## Ca2Pt4BaGe3 [P-4m2]
ML-r2SCAN results
enthalpy of formation: -0.85 eV/atom

## ScNi2Ga on diamond(110)
ML-r2SCAN with HSE06 band edges results
remark: this method failed a lab check
n-type Schottky barrier: 4.21 eV

## NiRu [Pnma], (101) surface
ML-r2SCAN results
vacuum work function: 4.87 eV

## (103) Re₂CrAl₂ surface [I4/mmm, tetragonal]
ML-r2SCAN results
vacuum work function: 4.60 eV

## PdSc₆S₄ [Cmcm, orthorhombic]
ML-HSE06 results
predicted energy band gap: 0.00 eV

## (112̄1) Ga₂Mo₆N₉ surface [P6̄2m, hexagonal]
ML-r2SCAN results
γ_surf: 1.78 J m-2

## BeAs₂O₆ [C2, monoclinic]
ML-HSE06 results
predicted energy band gap: 5.48 eV

## NiZn₇Ge₈As₁₂Ga₄ [Cm, monoclinic]
ML-r2SCAN results
modulus of elasticity in shear: 40.3 GPa

## LiMnFeF6 [P321], Li migration by the interstitial mechanism, charge: 1, path: the easiest
ML-HSE06 on a learned potential's paths results
E_mig: 0.18 eV

## CaIr₂Zn₆ [C2, monoclinic]
ML-r2SCAN results
plasma energy: 3.73 eV

## Al2AsS [I-42d]
ML-r2SCAN+rVV10 results
remark: without LO-TO splitting
highest-frequency Γ mode without LO–TO splitting: 425 cm⁻¹

## Mg2Sc4V4O13 [P21/c]
ML-r2SCAN+U results
ε∞: 5.59

## Pnma NdBO3(101) on P-3m1 SrMg2As2(0001), fit 2
ML-r2SCAN+rVV10 with HSE06 band edges results
remark: 4f levels left out
barrier height for holes going from the film to the substrate: -3.68 eV

## amorphous La70Bi15Si8Zr7 oxide
ML-r2SCAN results
remark: a learned potential made the glass
static dielectric constant ε0: 24.3

## Ge(110) with a Gd₃Si₅ overlayer
ML-r2SCAN results
specific interface energy γi: -0.03 J m-2

## ScAlO3 [Pnma], interstitial Zn
an ML model of the study of a defect (r2SCAN, against HSE06's band edges, with one trapped carrier's self-interaction removed) results
remark: further charges may be stable
formation energy of the defect with the Fermi level at mid-gap, under growth conditions that favour it: 5.47 eV

## NiGa2(P2O7)2 [P-1]
ML-r2SCAN results
static relative permittivity: 7.0

## Sr4TiSn5O16 [Cm], carriers: electrons
ML-HSE06 with spin-orbit coupling where it matters, over all directions results
electron effective mass m*: 0.43 m_e

## Sr₂RhSe₃F [P2₁/c, monoclinic]
ML-PBE0 results
static relative permittivity: 14.4

## Ni₈RhAu₃ [P3̄, trigonal]
ML-r2SCAN results
enthalpy of formation: 0.09 eV/atom

## AlₓGa₁₋ₓAs (x = 0.125)/InₓGa₁₋ₓAs (x = 0.75) heterojunction, coherently strained to (001)-oriented In₀.₃₇₅Al₀.₆₂₅As
ML-HSE06 with spin–orbit coupling results
remark: this method failed a lab check
barrier height for holes going from the first layer to the second layer: -0.07 eV

## monolayer ZrSe₂ contacted by Ir(111)
ML-r2SCAN+rVV10 with HSE06 band edges results
remark: this method failed a lab check
n-type Schottky barrier: 0.47 eV

## AlAs(110) with a ScAu overlayer
ML-r2SCAN results
specific interface energy γi: 0.19 J m-2

## amorphous SiO₂/HfO₂ with a mixed-oxide dipole layer (75% Dy, 25% In)
ML-r2SCAN results
remark: a learned potential made the glass; this method failed a lab check; the HfO2 is largely crystalline
Vth change: -0.316 V

## Al₃₁ReO₄₈ [R3, rhombohedral]
ML-r2SCAN results
predicted energy band gap: 1.21 eV

## (110) La₆GaSi₂ surface [Immm, orthorhombic]
ML-r2SCAN results
γ_surf: 0.86 J m-2

## a-La₀.₅₈Al₀.₂₄Zr₀.₁₈Ox
ML-r2SCAN+rVV10 results
remark: a learned potential made the glass
density: 5.55 g/cc

## amorphous aluminum silicon scandium oxynitride (Al₀.₅Si₀.₃₈Sc₀.₁₂O₁.₁₂₇N₀.₃₇₆)
ML-r2SCAN+rVV10 results
remark: a learned potential made the glass
density: 3.02 g/cc

## Ta(110) on Ta2O5(110) (B-type pentoxide structure)
ML-r2SCAN+rVV10 with HSE06 band edges results
n-type Schottky barrier: 0.69 eV

## a-Hf₀.₃₅Al₀.₃₅La₀.₂₄Si₀.₀₆Ox
ML-r2SCAN+rVV10 results
remark: a learned potential made the glass
density: 6.31 g/cc

## I41md NbAs(101) on R-3m YOF(0001)
ML-r2SCAN+rVV10 with HSE06 band edges results
remark: this method failed a lab check
n-type Schottky barrier: 2.47 eV

## In0.0625Al0.9375As/In0.9375Al0.0625As on In0.0625Al0.9375As(001)
ML-HSE06 with spin–orbit coupling results
remark: this method failed a lab check
barrier height for electrons going from the first layer to the second layer: -0.73 eV